# Estimates from a network trained on simulations for materials that may not exist

amorphous As31Ge19Se39S11 | ML-r2SCAN+D3 (remark: a learned potential made the glass) | estimated gap without tail states 1.63 eV
amorphous Se<sub>49</sub>As<sub>42</sub>Ga<sub>9</sub> | ML-r2SCAN+D3 (remark: a learned potential made the glass) | estimated gap without tail states 1.56 eV
amorphous Al61As39 oxynitride with 7% N | ML-hybrid DFT (HSE06) (remark: a learned potential made the glass) | estimated gap with tail states 4.32 eV
amorphous Al<sub>2</sub>O<sub>3</sub>-Ta<sub>2</sub>O<sub>5</sub>-Sc<sub>2</sub>O<sub>3</sub> (44 mol% Ta<sub>2</sub>O<sub>5</sub> and 10 mol% Sc<sub>2</sub>O<sub>3</sub>, balance Al<sub>2</sub>O<sub>3</sub>) | ML-hybrid DFT (HSE06) (remark: a learned potential made the glass) | estimated gap with tail states 4.94 eV
amorphous Si<sub>54</sub>Te<sub>26</sub>Se<sub>18</sub>Ga<sub>2</sub> | ML-hybrid DFT (HSE06) (remark: a learned potential made the glass) | estimated gap without tail states 1.91 eV
amorphous Se<sub>72</sub>Sb<sub>20</sub>Ge<sub>8</sub> | ML-r2SCAN+D3 (remark: a learned potential made the glass) | estimated gap without tail states 1.29 eV
amorphous Si59Ta41 oxynitride with 18% N | ML-DFT (r2SCAN) (remark: a learned potential made the glass) | estimated gap with tail states 2.74 eV
amorphous Y<sub>0.66</sub>Si<sub>0.27</sub>Ti<sub>0.04</sub>Sc<sub>0.03</sub>O<sub>1.01</sub>N<sub>0.43</sub> | ML-hybrid DFT (HSE06) (remark: a learned potential made the glass) | estimated gap with tail states 3.81 eV
amorphous Se<sub>40</sub>S<sub>32</sub>Sb<sub>19</sub>Te<sub>9</sub> | ML-r2SCAN+D3 (remark: a learned potential made the glass) | estimated gap without tail states 1.15 eV
amorphous Se<sub>54</sub>Te<sub>33</sub>Sb<sub>13</sub> | ML-r2SCAN+D3 (remark: a learned potential made the glass) | estimated gap without tail states 1.03 eV
amorphous La<sub>2</sub>O<sub>3</sub>-Al<sub>2</sub>O<sub>3</sub>-SiO<sub>2</sub> (37.4 mol% SiO<sub>2</sub> and 23.6 mol% Al<sub>2</sub>O<sub>3</sub>, balance La<sub>2</sub>O<sub>3</sub>) | ML-hybrid DFT (HSE06) (remark: a learned potential made the glass) | estimated gap with tail states 5.44 eV
amorphous Te<sub>75</sub>Ge<sub>18</sub>Se<sub>7</sub> | ML-r2SCAN+D3 (remark: a learned potential made the glass) | estimated gap without tail states 0.98 eV
amorphous Ge31Si20Se28Te21 | ML-r2SCAN+D3 (remark: a learned potential made the glass) | estimated gap without tail states 1.33 eV
amorphous Sb63Mg37 oxynitride with 40% N | ML-hybrid DFT (HSE06) (remark: a learned potential made the glass) | estimated gap with tail states 2.72 eV
amorphous Ga89Sc11 oxynitride with 38% N | ML-hybrid DFT (HSE06) (remark: a learned potential made the glass) | estimated gap with tail states 3.20 eV
amorphous Si38Ge8S54 | ML-r2SCAN+D3 (remark: a learned potential made the glass) | estimated gap without tail states 2.31 eV